| Crystal | Functional | Remark | Estimated optical gap E_opt from Tauc extrapolation [eV] |
|---|---|---|---|
| amorphous Ti50Si41Nb9 oxide | ML-r2SCAN with HSE06's shift | a learned potential made the glass; this method failed a lab check | 4.39 |
| Zn14.4W11.5Ba8.1Te3O63 glass | ML-r2SCAN with HSE06's shift | a learned potential made the glass; this method failed a lab check | 4.19 |
| Ti20.4P8.3Hf3.2O68.1 glass | ML-r2SCAN with HSE06's shift | a learned potential made the glass; this method failed a lab check | 4.17 |
| Si–Al–Y–O–N glass (24 at.% Si, 7.4 at.% Al, 5.5 at.% Y, 54.2 at.% O and 8.8 at.% N) | ML-r2SCAN with HSE06's shift | a learned potential made the glass; this method failed a lab check | 5.66 |